Rough figures, taken from calculations and perturbed at random

Formula & Symmetry & System & Functional & Remark & Result \\
\hline
4H-silicon carbide & - & pair made of a Si vacancy and a Ti dopant on a Si site (V_Si–Ti_Si) & approximate HSE & Ti_Si–v_Si(+1) can rearrange into a lower defect; Ti_Si–v_Si can rearrange into a lower defect; v_Si can rearrange into a lower defect & E_bind for (Ti_Si-V_Si)^• formed from Ti_Si^× + V_Si^× + h⁺ (isolated defects minus complex) 0.09 eV \\
wurtzite ZnO & P63mc & Cl on O's site next to Cu on Zn's site & approximate HSE & - & E_bind for (Cl_O-Cu_Zn)^× formed from Cl_O^• + Cu_Zn^× + e⁻ (isolated defects minus complex) 0.89 eV \\
beta-silicon nitride & - & pair made of H at an interstitial site and a C dopant on a N site (H_i–C_N) & approximate HSE & - & E_bind for EF at the VBM (isolated defects minus complex) -0.95 eV \\
low quartz (silica) & - & pair made of Na at an interstitial site and a N dopant on an O site (Na_i–N_O) & approximate HSE & - & E_bind for neutral pair from neutral constituents (isolated defects minus complex) 4.72 eV \\
diamond cubic silicon & - & pair made of a Zn substitutional and a C substitutional (Zn_Si–C_Si) & approximate HSE & - & E_bind for neutral pair from neutral constituents (isolated defects minus complex) 0.69 eV \\
rutile SnO2 & P42/mnm & Al on Sn's site next to Ga on Sn's site & approximate HSE & - & E_bind for (Al_Sn-Ga_Sn)′′ formed from Al_Sn′ + Ga_Sn′ (isolated defects minus complex) -0.58 eV \\
zinc-blende indium phosphide & F-43m & pair made of a P vacancy and a Se dopant on a P site (V_P–Se_P) & approximate HSE & the host may rearrange around Se_P–v_P(0) & E_bind for (Se_P-V_P)^× formed from Se_P^• + V_P′ (isolated defects minus complex) 0.32 eV \\
m-zirconium dioxide & - & pair made of H at an interstitial site and H at an interstitial site (H_i–H_i) & approximate HSE & - & E_bind for (H_i-H_i)′′ formed from H_i′ + H_i′ (isolated defects minus complex) 0.24 eV \\
wurtzite AlN & P63mc & O on N's site next to a vacancy of N & approximate HSE & - & E_bind for neutral pair from neutral constituents (isolated defects minus complex) 2.11 eV \\
rutile germania & P42/mnm & pair made of H at an interstitial site and a Ge vacancy (H_i–V_Ge) & approximate HSE & v_Ge–H_i can rearrange into a lower defect; v_Ge(-4) may not be converged; v_Ge can rearrange into a lower defect & E_bind for (V_Ge-H_i)′′′ formed from V_Ge′′′′ + H_i^• (isolated defects minus complex) 3.33 eV \\
diamond (carbon) & - & pair made of an O substitutional and a Be substitutional (O_C–Be_C) & approximate HSE & - & E_bind for EF at the CBM (isolated defects minus complex) 1.76 eV \\
periclase (magnesium oxide) & - & pair made of H at an interstitial site and a Li dopant on a Mg site (H_i–Li_Mg) & approximate HSE & - & E_bind for (Li_Mg-H_i)^× formed from Li_Mg′ + H_i^• (isolated defects minus complex) 1.37 eV \\
wurtzite gallium nitride & - & pair made of a Ga vacancy and a Ca dopant on a Ga site (V_Ga–Ca_Ga) & approximate HSE & the host may rearrange around Ca_Ga–v_Ga(0); Ca_Ga–v_Ga can rearrange into a lower defect & E_bind for (Ca_Ga-V_Ga)^× formed from Ca_Ga′ + V_Ga^• (isolated defects minus complex) 1.78 eV \\
diamond-cubic Ge & Fd-3m & Al on Ge's site next to N on Ge's site & approximate HSE & - & E_bind for (Al_Ge-N_Ge)^× formed from Al_Ge′ + N_Ge^• (isolated defects minus complex) 1.92 eV \\
hexagonal boron nitride & - & pair made of an O dopant on a N site and a C dopant on a B site (O_N–C_B) & approximate HSE & - & E_bind for (C_B-O_N)^• formed from C_B^× + O_N^• (isolated defects minus complex) -0.75 eV \\
orthorhombic hafnia (HfO2) & Pca21 & pair made of an O vacancy and a C dopant on an O site (V_O–C_O) & approximate HSE & the host may rearrange around C_O–v_O(+6); C_O–v_O(+6) may not be converged; the host may rearrange around C_O(+4) & E_bind for (C_O-V_O)^•••••• formed from C_O^•••• + V_O^•• (isolated defects minus complex) -0.79 eV \\
α-Al2O3 & R-3c & C on Al's site next to a vacancy of Al & approximate HSE & v_Al can rearrange into a lower defect & E_bind for (C_Al-V_Al)^× formed from C_Al^• + V_Al′ (isolated defects minus complex) 1.49 eV \\
zinc-blende Si0.5Ge0.5 & - & pair made of a C dopant on a Si site and a B dopant on a Si site (C_Si–B_Si), ordered alloy & approximate HSE & B_Si–C_Si(-1) can rearrange into a lower defect; B_Si(-1) can rearrange into a lower defect; C_Si(0) can rearrange into a lower defect & E_bind for neutral pair from neutral constituents (isolated defects minus complex) -0.21 eV \\
monoclinic ordered Hf0.5Zr0.5O2 & Pc & pair made of a Si dopant on a Hf site and a La dopant on a Zr site (Si_Hf–La_Zr), ordered alloy & approximate HSE & the host may rearrange around La_Zr–Si_Hf(+1) & E_bind for (La_Zr-Si_Hf)^• formed from La_Zr^× + Si_Hf^• (isolated defects minus complex) 0.61 eV \\
β-Ga2O3 & C2/m & Fe on Ga's site next to In on Ga's site & approximate HSE & - & E_bind for (Fe_Ga-In_Ga)′ formed from Fe_Ga′ + In_Ga^× (isolated defects minus complex) 0.21 eV \\
bixbyite In2O3 & Ia-3 & Ge on In's site next to Mg on In's site & approximate HSE & - & E_bind for (Ge_In-Mg_In)^× formed from Ge_In^• + Mg_In′ (isolated defects minus complex) 0.02 eV \\
zinc-blende GaAs & F-43m & B on Ga's site next to Ga on As's site & approximate HSE & B_Ga–Ga_As can rearrange into a lower defect & E_bind for (B_Ga-Ga_As)^× formed from B_Ga^× + Ga_As^× (isolated defects minus complex) -0.01 eV \\
monoclinic IGZO (InGaZnO4) & P2/m & pair made of F at an interstitial site and a Si dopant on a Ga site (F_i–Si_Ga), ordered alloy & approximate HSE & Si_Ga–F_i can rearrange into a lower defect; F_i can rearrange into a lower defect & E_bind for (Si_Ga-F_i)^• formed from Si_Ga^• + F_i^× (isolated defects minus complex) 0.34 eV \\
hafnon (hafnium silicate) & - & pair made of H at an interstitial site and H at an interstitial site (H_i–H_i) & approximate HSE & - & E_bind for (H_i-H_i)′′ formed from H_i′ + H_i′ (isolated defects minus complex) -0.38 eV \\
A-lanthana & - & pair made of an Y dopant on a La site and an Y dopant on a La site (Y_La–Y_La) & approximate HSE & - & E_bind for neutral pair from neutral constituents (isolated defects minus complex) -0.01 eV \\
fluorite calcium fluoride & - & pair made of a F interstitial and an O dopant on a F site (F_i–O_F) & approximate HSE & O_F–F_i(-2) is lower with its parts further apart & E_bind for (O_F-F_i)′′ formed from O_F′ + F_i′ (isolated defects minus complex) -0.49 eV \\